Estimates for ideal, clean interfaces

1. WSi<sub>2</sub>(110)/HfMo<sub>2</sub>(100): estimated r²SCAN+rVV10 work of separation (WoS) 4.46 J m⁻²
2. Pd(001)/Mo<sub>2</sub>N(001) stack: estimated r²SCAN+rVV10 (remark: this method has passed no lab check, and failed one on pairs that react) interfacial cleavage energy 3.73 J m⁻²
3. V<sub>3</sub>Sb(100)/ZnAl<sub>2</sub>S<sub>4</sub>(100): estimated r²SCAN+rVV10 (remark: this method failed a lab check: work of separation) work of separation (WoS) 2.69 J m⁻²
4. InP(100)/LaYO<sub>3</sub>(100): estimated r²SCAN+rVV10 work of separation (WoS) 1.02 J m⁻²
5. C2/m NbTe2(10-1) on P63/mmc Ru(0001): estimated r²SCAN+rVV10 work of separation (WoS) 1.81 J m⁻²
6. Al(110)/Ag<sub>5</sub>SbS<sub>4</sub>(010): estimated r²SCAN+rVV10 (remark: this method failed a lab check: work of separation) work of separation (WoS) 1.36 J m⁻²
7. SrTiO<sub>3</sub>(110)/LiBr(110): estimated r²SCAN+rVV10 work of separation (WoS) 1.11 J m⁻²
8. YMg(100)/LaRu<sub>2</sub>(111): estimated r²SCAN+rVV10 work of separation (WoS) 2.53 J m⁻²
9. Cmcm CaTi2O4(001) on P-31c Ti6O(0001): estimated r²SCAN+rVV10 work of separation (WoS) 3.03 J m⁻²
10. Pa(110)/tetragonal ZrO<sub>2</sub>(101): estimated r²SCAN+rVV10 (remark: this method failed a lab check: work of separation) work of separation (WoS) 2.33 J m⁻²
11. PrScO<sub>3</sub>(100)/Mg<sub>2</sub>NF(101): estimated r²SCAN+rVV10 work of separation (WoS) 1.35 J m⁻²
12. Hf<sub>3</sub>Te<sub>2</sub>(001)/Sn(110): estimated r²SCAN+rVV10 work of separation (WoS) 0.41 J m⁻²
13. CuZn(110)/BiOCl(001) stack: estimated r²SCAN+rVV10 (remark: this method failed a lab check: a work of adhesion's change between two substrates) interfacial cleavage energy 0.3 J m⁻²
14. Ti<sub>6</sub>Ge<sub>5</sub>(110)/Sr<sub>2</sub>NI(10-14): estimated r²SCAN+rVV10 (remark: this method failed a lab check: work of separation) work of separation (WoS) 1.49 J m⁻²
15. LiTl(111)/Pt(110): estimated r²SCAN+rVV10 work of separation (WoS) 3.52 J m⁻²
16. I41/amd Sn(110) on C2/c SrAl4O7(110): estimated r²SCAN+rVV10 (remark: this method failed a lab check: work of separation) work of separation (WoS) 1.04 J m⁻²
17. I41/amd Sn(100) on P4/nmm BaHfN2(001): estimated r²SCAN+rVV10 (remark: this method failed a lab check: work of separation) work of separation (WoS) 0.79 J m⁻²
18. LiZn(100)/Ag(111): estimated r²SCAN+rVV10 work of separation (WoS) 1.83 J m⁻²
19. Ta(110)/Li<sub>2</sub>SiO<sub>3</sub>(100) stack: estimated r²SCAN+rVV10 (remark: this method failed a lab check: a work of adhesion's change between two substrates) interfacial cleavage energy 0.81 J m⁻²
20. AlTi<sub>4</sub>N<sub>3</sub>(0001)/Ru(10-10): estimated r²SCAN+rVV10 work of separation (WoS) 6.18 J m⁻²
21. Ir<sub>3</sub>Si(110)/SnS<sub>2</sub>(0001): estimated r²SCAN+rVV10 (remark: this method failed a lab check: work of separation) work of separation (WoS) 1.9 J m⁻²
22. I4/mcm Pt3Ge(101) on Cmc21 Mg2PN3(100): estimated r²SCAN+rVV10 (remark: this method failed a lab check: work of separation) work of separation (WoS) 1.68 J m⁻²
23. TaB<sub>2</sub>(0001)/cubic ZrO<sub>2</sub>(111): estimated r²SCAN+rVV10 (remark: this method failed a lab check: work of separation) work of separation (WoS) 2.01 J m⁻²
24. Zr<sub>9</sub>S<sub>2</sub>(001)/NiSi(001): estimated r²SCAN+rVV10 work of separation (WoS) 4.52 J m⁻²